# Values estimated by a neural network for known or invented materials

Crystal, Symmetry, System, Functional, Remark, Result
phosphorus trioxide (10-2), "P2_1, No. 4", -, ML-r2SCAN, -, ionization energy 6.1 eV
LaOI (2L), -, -, ML-r2SCAN+rVV10, this method failed a lab check, interfacial work of separation 0.26 J/m2
Bi(0001) on a BaF2(111) (fluorite structure) substrate, -, -, ML-r2SCAN+rVV10 with HSE06 band edges, -, electron barrier height 3.9 eV
tantalum pentoxide, "Cm, No. 8", "titanium-on-tantalum substitution (Ti_{Ta}), at the defect's most favorable μ limit", ML-r2SCAN with HSE06 band edges, further charges may be stable, defect formation energy with E_F halfway between the VBM and CBM 0.5 eV